Machine-learning estimates, not calculations

bixbyite In2O3 (Ia-3), C on In's site next to C on In's site | estimated HSE | binding energy for neutral pair from neutral constituents (energy released on pairing): 1.6 eV
zinc-blende Si0.5Ge0.5, complex formed by Si-site C and Si-site In (CSi–InSi), an ordered alloy | surrogate HSE | binding energy for neutral pair from neutral constituents (energy released on pairing): 0.22 eV
Hf1 O4 Si1 (I41/amd), interstitial Mn diffusion, zircon-type, charge state 0 | ML-predicted r²SCAN | migration barrier: 0.58 eV
Ga1 In1 O4 Zn1 (P2/m), complex formed by Ga-site Fe and O-site N (FeGa–NO), an ordered alloy | ML-HSE | binding energy for (Fe_Ga–N_O)^4+ formed from Fe_Ga^0 + N_O^4+ (energy released on pairing): 0.4 eV
rhombohedral LaAlO3, complex formed by La-site Cu and Al-site Sr (CuLa–SrAl) | surrogate HSE (remark: shallow levels aren't counted) | transition level ε(1+/0) measured down from the CBM: 4.65 eV
monoclinic HfO2 (P21/c), complex formed by Hf-site Ca and Hf-site Li (CaHf–LiHf) | ML-predicted HSE | binding energy for neutral pair from neutral constituents (energy released on pairing): 1.25 eV
O3 Sr1 Ti1 (I4/mcm), interstitial Mo diffusion, tetragonal, charge state +3 | ML-r²SCAN | migration barrier: 2.11 eV
CdTe (F-43m), S migration by the vacancy mechanism, zinc-blende, on Te's site, paired with a vacancy of Te, charge 0 | ML-estimated r²SCAN | migration barrier: 1.57 eV